trigonal TiSe2(0001) with a cubic LaZn(111) overlayer by ML-r2SCAN+rVV10 (remark: this method failed a lab check) -> W_sep 2.04 J/m²
cubic TiN(100) with a cubic PbSe(111) overlayer by ML-r2SCAN+rVV10 (remark: this method failed a lab check) -> W_sep 0.58 J/m²
cubic In2O3(110) with a monoclinic Nb2Se(001) overlayer by ML-r2SCAN+rVV10 (remark: this method failed a lab check) -> W_sep 1.51 J/m²
P-3m1 Nd2O3(01-11) on P42/mnm SnO2(110) by ML-r2SCAN+rVV10 (remark: this method failed a lab check) -> W_sep 1.55 J/m²
Fm-3m Li2Te(111) on Pnma MoO3(100) by ML-r2SCAN+rVV10 (remark: this method failed a lab check) -> W_sep 0.51 J/m²
rhombohedral Sb2TeSe2(0001) with a L10 MnPt(101) overlayer by ML-r2SCAN+rVV10 (remark: this method failed a lab check) -> W_sep 0.97 J/m²
I4/mcm Fe2B(101) on Pa-3 MgSe2(110) by ML-r2SCAN+rVV10 (remark: this method failed a lab check) -> W_sep 2.01 J/m²
hexagonal La(0001) with a fcc Rh(100) overlayer by ML-r2SCAN+rVV10 (remark: this method failed a lab check) -> W_sep 4.52 J/m²
P42/mnm MoO2(100) on Pmn21 Cu2MgSiSe4(110) by ML-r2SCAN+rVV10 (remark: this method failed a lab check) -> W_sep 0.47 J/m²
R-3m Pt2Te3(0001) on Pnma BaCl2(001) by ML-r2SCAN+rVV10 (remark: this method failed a lab check) -> W_sep 0.27 J/m²
tetragonal BaTiO3(100) with a hexagonal TiB2(0001) overlayer by ML-r2SCAN+rVV10 (remark: this method failed a lab check) -> W_sep 3.28 J/m²
rhombohedral RbDyO2(10-14) with an orthorhombic PbO(100) overlayer by ML-r2SCAN+rVV10 (remark: this method failed a lab check) -> W_sep 0.36 J/m²
Fm-3m Mg2Ge(110) on Ia-3 Sc2O3(110) by ML-r2SCAN+rVV10 (remark: this method failed a lab check) -> W_sep 1.04 J/m²
cubic Xe(111) with a cubic ErSb(100) overlayer by ML-r2SCAN+rVV10 (remark: this method failed a lab check) -> W_sep 0.20 J/m²
orthorhombic SrZrO3(010) with a hexagonal WC(10-10) overlayer by ML-r2SCAN+rVV10 (remark: this method failed a lab check) -> W_sep 1.47 J/m²
monoclinic InTaO4(010) with a cubic MgSe(100) overlayer by ML-r2SCAN+rVV10 (remark: this method failed a lab check) -> W_sep 1.15 J/m²
orthorhombic Ru2Si(010) with a tetragonal PbTiO3(100) overlayer by ML-r2SCAN+rVV10 (remark: this method failed a lab check) -> W_sep 1.65 J/m²
cubic LaSn3(110) with a hexagonal WN(10-10) overlayer by ML-r2SCAN+rVV10 (remark: this method failed a lab check) -> W_sep 1.34 J/m²
B2 PrMg(100) with a cubic ZrRh3(111) overlayer by ML-r2SCAN+rVV10 (remark: this method failed a lab check) -> W_sep 3.19 J/m²
cubic Sc3InN(100) with a cubic AuZn(100) overlayer by ML-r2SCAN+rVV10 (remark: this method failed a lab check) -> W_sep 2.96 J/m²
tetragonal HfH2(101) with a rhombohedral NaRhO2(0001) overlayer by ML-r2SCAN+rVV10 (remark: this method failed a lab check) -> W_sep 0.78 J/m²
Pm-3m CsPbF3(110) on Pcca BiGaO3(001) by ML-r2SCAN+rVV10 (remark: this method failed a lab check) -> W_sep 0.78 J/m²
I23 Bi12SiO20(100) on R-3m RbHoSe2(10-14), fit 2 by ML-r2SCAN+rVV10 (remark: this method failed a lab check) -> W_sep 0.81 J/m²
Fm-3m TiC(100) on I-42m Ag2ZnSnS4(001) by ML-r2SCAN+rVV10 (remark: this method failed a lab check) -> W_sep 0.79 J/m²
Pm-3m PrCd(110) on I-43m Li3NbO4(110) by ML-r2SCAN+rVV10 (remark: this method failed a lab check) -> W_sep 1.00 J/m²
Pm-3m YAg(100) on Fd-3m LaNi2(100) by ML-r2SCAN+rVV10 (remark: this method failed a lab check) -> W_sep 2.57 J/m²
cubic BeSe(110) with a rock-salt MgO(100) overlayer, lattice match 2 by ML-r2SCAN+rVV10 (remark: this method failed a lab check) -> W_sep 0.26 J/m²
tetragonal AgInS2(101) with a tetragonal Ba3SiO5(112) overlayer by ML-r2SCAN+rVV10 (remark: this method failed a lab check) -> W_sep 0.85 J/m²
TiO2(100) [P42/mnm] with a β-PbF2(111) overlayer by ML-r2SCAN+rVV10 (remark: this method failed a lab check) -> W_sep 0.74 J/m²
hexagonal Mg(0001) with a cubic Cu3Au(100) overlayer by ML-r2SCAN+rVV10 (remark: this method failed a lab check) -> W_sep 2.60 J/m²
trigonal MgI2(0001) with a hexagonal Ti(10-11) overlayer by ML-r2SCAN+rVV10 (remark: this method failed a lab check) -> W_sep 0.52 J/m²
Fm-3m TbAs(100) on P-31m Ta2N(0001) by ML-r2SCAN+rVV10 (remark: this method failed a lab check) -> W_sep 2.79 J/m²